Estimates, from a fitted model

For each compound: ML-estimated a-axis lattice constant [Å]; ML-estimated hardness [GPa]
HfBZr (space group Im-3m), 4.061 10
Ca0.7Cl2Sr0.3 (space group P42/mnm, No. 136), 8.10 0.78
As0.93Pt2RhAu0.07 (space group P63/mmc, No. 194), 5.305 3.8
F6InLiSm (space group P6322), 6.059 3.1
Co1 Eu1 O3 (space group P4mm, No. 99), 4.376 10
Ba1 La2 N6 Ta2 (space group I4/mmm, No. 139), 4.018 9
GeV2O7 (space group Pa-3), 7.73 6.5
Nd2 Se4 Zn1 (space group Fd-3m, No. 227), 11.78 2.8
Ir1 Pd1 Yb4 (space group F-43m, No. 216), 10.29 2.0
Gd1 O2 Si2 (space group I4/mmm, No. 139), 4.255 8
As1 Cd4 I3 P1 (space group Pa-3, No. 205), 10.66 1.5
Cu1 H12 I4 N2 O2 (space group P-421m, No. 113), 8.69 1.2
Pd1 Te1 Y1 (space group P-62m, No. 189), 6.72 3.0
In3 La4 (space group I-43d, No. 220), 10.86 2.2
Al2 Bi2 K2 O7 (space group P-3m1, No. 164), 5.850 3.9
AlIn2Sb3 (space group I-4m2), 5.118 3.1
La4 Mg1 Rh1 (space group F-43m, No. 216), 14.56 1.9
Ir1 Sn1 Yb1 (space group P-62m, No. 189), 7.58 4.8
CsS0.12Te1.88O6 (space group R-3m), 8.78 4.8
Co1.7Fe0.3CrGa (space group F-43m, No. 216), 6.085 5.7
In1 Ni1 Sm1 (space group P63mc, No. 186), 7.31 3.8
Eu1 Ge2 Ru2 (space group I4/mmm, No. 139), 4.165 5.6
H6 Ho2 Pt1 (space group Fm-3m, No. 225), 6.175 4.1
LaSi2Pb2 (space group I4/mmm), 4.456 2.3